formula  symmetry  case  theory  remark  result
Ba4Be24Ni2Ge7Rh12  I4/m  -  ML-r²SCAN  -  bulk modulus 113 GPa
As2Si2S  R-3m, rhombohedral  -  ML-r2SCAN and r2SCAN+rVV10  -  clamped-ion dielectric permittivity ε(∞) 9
HfVC  P2/m  (001) surface  ML-r²SCAN  -  vacuum work function 3.9 eV
monolayer antimonene on a Nb2CS2 electrode  -  -  ML-r2SCAN+rVV10 with HSE06 band edges  this method failed a lab check  Schottky barrier Φ_n 1.6 eV